Si₂IrO₆ [P4₂/mnm, No. 136] | ML-r²SCAN | ΔEf -2.14 eV/atom
Mg₂BeAl₂B₂O₉ [R32, No. 155] | ML-PBE0 (remark: without LO-TO splitting) | ω_max(Γ) 1229 cm⁻¹